# Estimates from a network trained on simulations (not calculations)

[ML-r2SCAN meta-GGA] V5Zn6Cr5GePdRh6 (space group Immm) (remark: without LO-TO splitting): highest zone-center phonon = 287 cm⁻¹
[ML-r2SCAN meta-GGA] CuSm3C (space group Imma): bulk modulus = 67 GPa
[ML-r2SCAN meta-GGA] LaAgAs2 (space group Fmm2), (010) surface: surface energy = 0.94 J/m²
[ML-r²SCAN+rVV10] tetragonal Ta2Si (101)/monoclinic GdNbO4 (110) (remark: this method failed a lab check): work of separation = 1.76 J/m²
[ML-r2SCAN meta-GGA] Si26.4Mg16.9O31.2N25.6 glass (remark: a learned potential made the glass): static dielectric constant = 8.6
[ML-r2SCAN meta-GGA] Bi3ScK4Te4Se4 (space group R3), temperature: 300 K: isotopically pure lattice thermal conductivity = 0.76 W/(m K)
[ML-r2SCAN meta-GGA] Pt5Ga3/H-terminated diamond (100) Schottky contact: interface energy = 1.34 J/m²
[ML-r2SCAN meta-GGA] Na3YAg2 (space group P-3m1): shear modulus = 9.8 GPa
[ML-r²SCAN+rVV10] hafnium aluminum silicon oxide glass (Hf0.39Al0.33Si0.28O1.835) (remark: a learned potential made the glass): density = 5.54 g/cm³
[ML-r²SCAN+rVV10] LaKTeO (space group R3m): shear modulus = 22.6 GPa
[ML-r²SCAN+rVV10 with HSE06 band edges] NaBeSb (space group P4/nmm), Sb vacancy (remark: further charges may be stable): transition level above valence band (+1/0) = 0.82 eV
[ML-r2SCAN meta-GGA] Pd2AlMg (space group Imma): shear modulus = 42.9 GPa
[ML-r²SCAN+rVV10 with HSE06 band edges] cubic LaCd (111) deposited on tetragonal LaOF (001) (remark: this method failed a lab check): electron barrier = 2.10 eV
[ML-r2SCAN meta-GGA] Mg2Au on GaN(0001): interface energy = 1.09 J/m²
[ML-r²SCAN+rVV10] Fd-3m C(100) on R-3m CaGa2As2(11-20) (remark: this method failed a lab check): work of separation = 2.39 J/m²
[ML-r2SCAN meta-GGA] MoFe/a-ZrO2 interface, interfacial oxygen 7 nm⁻² (remark: a learned potential made the glass; this method failed a lab check): effective work function = 4.61 eV